Machine-learned estimates follow: all values approximate what the named method would give, and none is a calculation or measurement. Some random noise has been added.

With the ML-estimated HSE06 functional, the pair dissociation energy (energy needed to split the neutral pair into isolated neutral defects) for Hf substituting for Ga and the Ti interstitial side by side in InGaZnO4 (P2/m) works out to about 0.4 eV.
In ML-estimated HSE06, the pair binding strength (energy by which the neutral pair lies below its separate neutral constituents) associated with P on the Se sublattice immediately neighbouring a single Pd atom replacing Mo in monolayer MoSe2 is 1.02 eV.
Method: ML-estimated HSE06; property: defect-defect binding energy; structure: a defect pair in Ga2O3 (C2/m) with Zr occupying one Ga site next to N on the O sublattice (remark: all defects neutral); value: 2.4 eV.
ML-estimated HSE06 predicts the pairing energy (isolated neutral defects minus neutral pair, positive if bound) for the nearest-neighbour configuration of W at an interstitial site and the F_O substitutional defect in rutile GeO2 to be 0.1 eV.
ML-estimated HSE06 complex binding energy (sum of the two neutral formation energies minus that of the neutral pair) for La2O3 (P-3m1) with the Na_i defect sitting right next to one H atom in an interstitial position: about 1.08 eV.
ML-estimated HSE06 pair dissociation energy (energy needed to split the neutral pair into isolated neutral defects) for one Pd atom in place of a host Mg atom directly beside Sc occupying one Mg site in MgO: 2.1 eV.
[ML-estimated HSE06] The defect-pair binding energy for interstitial Co and one Au atom in place of a host Cu atom side by side in cuprite Cu2O (remark: all defects neutral) is 0.9 eV.
For the binding energy (neutral pair relative to its separate neutral parts, positive if bound) for a complex of a single Cu atom replacing Ga and N on the Sb sublattice at nearest-neighbour separation in zinc-blende GaSb, the ML-estimated HSE06 value is 0.2 eV.
The ML-estimated HSE06 number for the binding energy (drop in energy from two distant neutral defects to one neutral pair) of a defect pair in Si3N4 (P63/m) with substitutional O on the N site next to substitutional Fe on the Si site is 4.8 eV.
Turning to the nearest-neighbour pair of N on the C sublattice and substitutional Be on the Si site in 3C-SiC, the ML-estimated HSE06 neutral-state binding energy amounts to about 3.39 eV.
